This document contains no calculations or measurements, only machine-learned estimates of what each named method would give. Some random noise has been added.

The entry for Pd on Si's site next to Pt on Si's site in diamond cubic Si (Fd-3m) records the ML-estimated HSE06 binding energy E_b for neutral pair from neutral constituents (positive if bound) as 0.5 eV.
ML-estimated r2SCAN relaxed separation work for NiAl(110) bonded to BeAl2O4(100) with 1.1e15 atoms/cm² of sulfur in between (remark: not checked against measurements): 0.3 J m-2.
Density functional theory with ML-estimated HSE06 puts the binding energy (positive if they attract) (between neutral defects) for In on Si's site next to interstitial Cr in zinc-blende SiGe (F-43m, an ordered alloy) at 0.84 eV.
Density functional theory with ML-estimated r2SCAN puts the dopant segregation energy (positive if the dopant prefers the semiconductor interior to every interface site) for the Co_i defect at the boundary between Si(110) and a film of TaIr3 (relaxed from COD 1538001) (remark: an idealized interface) at -1.81 eV.
The predicted relaxed film-substrate work of separation for SrF2(111) coated with Na(110), with fluorine at an areal density of 11.1 nm^-2 at the boundary (remark: not checked against measurements), using ML-estimated r2SCAN, is 0.7 J m-2.
Result for an extra platinum atom between lattice sites at the V (bcc)/Ge(001) interface (remark: an idealized interface), ML-estimated r2SCAN level, interface segregation energy (lowest-energy interface site minus semiconductor bulk site): -3.4 eV.
With the ML-estimated r2SCAN functional, the interface segregation energy for hafnium at an interstitial site at the SiGe(001) face beneath a layer of Al0.9Mg0.1O1.45 (remark: an idealized interface; a learned potential made the glass) works out to -3.08 eV.
In the ML-estimated r2SCAN description of a substitutional phosphorus atom at the interface of Ge(110) with an overlayer of ZrGe (remark: an idealized interface), the dopant segregation energy (best interface site relative to the semiconductor interior, negative if the interface is preferred) is -1.7 eV.
The work of separation after relaxation that ML-estimated r2SCAN+rVV10 assigns to an overlayer of Ir(001) on IrO2(101) with sulfur at a dose of 1.2e15 cm^-2 at the buried interface (remark: this method has passed no lab check, and failed one on pairs that react) is 0.72 J m-2.
As for Bi(0001) bonded to Al-terminated Nb2AlC(0001) with 8.8 atoms/nm² of hydrogen in between (remark: not checked against measurements), the relaxed separation energy per unit area with ML-estimated r2SCAN comes out at 0.56 J m-2.
Using ML-estimated HSE06, we find that the binding energy (positive if they attract) (between neutral defects) for the S_Sb–In_Ga pair in gallium antimonide-I is 0.81 eV.
The relaxed separation work (lower of the values for leaving the impurity on the film or on the substrate) for the Sn(100)-on-Ti-terminated Ti5Si3(0001) interface carrying sulfur at a dose of 1.3e15 cm^-2 (remark: not checked against measurements), according to ML-estimated r2SCAN, is about 0.4 J m-2.
For the segregation energy per atom (most stable interface position minus a position inside the semiconductor) for the Pt_i defect at the plane of contact between Hf3Ge2 and Ge(110) (remark: an idealized interface), the ML-estimated r2SCAN value is about -2.3 eV.
We report the ML-estimated r2SCAN+rVV10 interfacial work of separation (both surfaces relaxed, impurity retained by the one that binds it more strongly) for an interface holding oxygen impurities at 1.2e15 cm⁻² between Fe(110) and CaO(001) (remark: this method failed a lab check: a work of adhesion's change between two substrates) as 0.7 J m-2.
Going by ML-estimated HSE06, the interstitial trapping energy for the Na_i defect trapped by the dopant-decorated vacancy Si2V in germanium (Ge) (remark: all defects neutral) should be 1.7 eV.
The ML-estimated HSE06 result for the binding energy E_b (neutral defects, energy released on pairing) of Y-site vanadium paired with an interstitial B atom in cubic yttrium oxide (Ia-3) is about 2.55 eV.
